Task: estimate the ML-DFT-r2SCAN result for Ni₂Au₈Ga in C2/m, #12.
Answer: states at Fermi level 0.430 per eV per atom

Q: What does ML-r2SCAN+rVV10 with HSE06 band edges give for InGaAs₂(100) [zincblende (110)] on top of Ca₃PN(110)?
A: The conduction offset (film less substrate) is -1.50 eV.

Task: estimate the ML-DFT-r2SCAN result for La₈Ni₃PdS₂O₂₂ in C2/m, #12.
Answer: Young's modulus 159 GPa

Task: estimate the ML-DFT-r2SCAN result for CaMg₂Cu₂ in C2/m, #12.
Answer: interband ε2 (1 eV) 31.5

Q: What does ML-DFT-r2SCAN give for Li₂Ti₃N₄ in P3̄m1, #164?
A: The cohesive energy is 5.54 eV/atom.

Task: estimate the ML-r2SCAN+U shifted to the HSE06 gap result for BaNiF4 in Cmc21.
Answer: birefringence at long wavelengths 0.0180

Task: estimate the ML-DFT-r2SCAN result for BiScS3 in R3c.
Answer: electron polaron mass 1.19 m_e

Q: What does ML-DFT-r2SCAN give for Ba₈Y₃Al₆Zn₄ in Pmm2, #25?
A: The formation energy with spin-orbit coupling is -0.27 eV/atom.